Estimated by a model fitted to DFT

crystal & method & remark & work of separation [J/m²] \\
\hline
Im-3m Na(110) on Pnma LaYO3(100) & surrogate r2SCAN+rVV10 & this method failed a lab check: work of separation & 0.65 \\
Y3Ge5 (001)/TaS2 (0001) stack & surrogate r2SCAN+rVV10 & - & 0.85 \\
LaCd (100)/SrPd5 (10-10) stack & surrogate r2SCAN+rVV10 & - & 4.25 \\
AgAuF4 (100)/RbF (100) stack & surrogate r2SCAN+rVV10 & - & 0.5 \\
P63/mmc Ru(10-10) on P63/mcm Hf5Ge3(10-11) & surrogate r2SCAN+rVV10 & - & 5.01 \\
LuRh2 (100)/Ir2Si (010) stack & surrogate r2SCAN+rVV10 & - & 4.14 \\
Fm-3m Co2MnGe(110) on Fm-3m Th(110) & surrogate r2SCAN+rVV10 & - & 3.21 \\
LaRu2 (100)/PrPt2 (110) stack & surrogate r2SCAN+rVV10 & - & 3.61 \\
HgIn (10-14)/cubic ZrO2 (111) stack & surrogate r2SCAN+rVV10 & this method failed a lab check: work of separation & 0.58 \\
Ta4AlC3 (0001)/YPt2 (110) stack & surrogate r2SCAN+rVV10 & - & 4.27 \\
Sn (101)/V (110) stack & surrogate r2SCAN+rVV10 & - & 3.11 \\
TiRu (111)/Ti3O (0001) stack & surrogate r2SCAN+rVV10 & - & 5.02 \\
P63/mmc Ru(10-11) on Pm-3m TbMg(110) & surrogate r2SCAN+rVV10 & - & 3.92 \\
YCo5 (11-21)/KCl (110) stack & surrogate r2SCAN+rVV10 & this method failed a lab check: work of separation & 0.67 \\
YB12 (111)/SrPd5 (0001) stack & surrogate r2SCAN+rVV10 & - & 4.62 \\
TbHg (100)/LaSe (100) stack & surrogate r2SCAN+rVV10 & - & 1.33 \\